# Properties predicted by machine learning for known or invented materials

Task: estimate the ML-HSE06 with spin–orbit coupling result for the In0.1875Al0.8125As0.3125P0.6875/Al0.0625Ga0.9375As0.625Sb0.375 heterojunction, coherently strained to (110)-oriented GaAs (remark: this method failed a lab check).
Answer: ΔEc (Al0.0625Ga0.9375As0.625Sb0.375 relative to In0.1875Al0.8125As0.3125P0.6875) 0.1 eV

Task: estimate the ML-HSE06 with spin–orbit coupling result for the InAlAs (68.75% In)/MgS heterojunction, coherently strained to (001)-oriented ZnSe (remark: this method failed a lab check).
Answer: ΔEc (MgS relative to In0.6875Al0.3125As) 0.7 eV

Q: What does ML-HSE06 with spin–orbit coupling give for the Si0.625Ge0.3125Sn0.0625/SiGe (75% Ge) heterojunction, coherently strained to (001)-oriented Ge (remark: this method failed a lab check)?
A: The ΔEc (Si0.25Ge0.75 relative to Si0.625Ge0.3125Sn0.0625) is 0.3 eV.

Task: estimate the ML-HSE06 with spin–orbit coupling result for In0.1875Al0.625Ga0.1875P/In0.0625Ga0.9375P on InAs0.75P0.25(001) (remark: this method failed a lab check).
Answer: ΔEc (In0.0625Ga0.9375P relative to In0.1875Al0.625Ga0.1875P) -0.2 eV

Q: What does ML-HSE06 with spin–orbit coupling give for the In0.375Ga0.625As0.375Sb0.625/InAlAs (81.25% In) heterojunction, coherently strained to (001)-oriented GaSb (remark: this method failed a lab check)?
A: The ΔEc (In0.8125Al0.1875As relative to In0.375Ga0.625As0.375Sb0.625) is -0.2 eV.

Q: What does ML-HSE06 with spin–orbit coupling give for the GaP/InGaAs (6.25% In) heterojunction, coherently strained to (001)-oriented GaP (remark: this method failed a lab check)?
A: The ΔEc (In0.0625Ga0.9375As relative to GaP) is -0.2 eV.

Task: estimate the ML-HSE06 with spin–orbit coupling result for the InGaAs (56.25% In)/InPSb (50% Sb) heterojunction, coherently strained to (001)-oriented GaSb (remark: this method failed a lab check).
Answer: ΔEc (InP0.5Sb0.5 relative to In0.5625Ga0.4375As) 0.4 eV

Q: What does ML-HSE06 with spin–orbit coupling give for the ZnSe/Hg0.25Zn0.75S0.875Te0.125 heterojunction, coherently strained to (001)-oriented In0.25Al0.75P (remark: this method failed a lab check)?
A: The ΔEc (Hg0.25Zn0.75S0.875Te0.125 relative to ZnSe) is -0.5 eV.